ML-estimated melting temperature of In3AgS5 at 300 K: 1235 kelvin
For the model, CrNiGa gets an ML-estimated melting point of 1500 kelvins.
The ML-estimated melting temperature of SrY2ZnO5 is of order 2082 K.
If I recall correctly, Ca2CuGe2O7 has an ML-estimated melting point of 1580 K.